Surrogate-model predictions (not first-principles results).

Calculations on amorphous Co70Sr14Sc16 alloy with ML-r²SCAN (remark: a learned potential made the glass) yield an energy of formation ΔE_f of 0.07 eV per atom.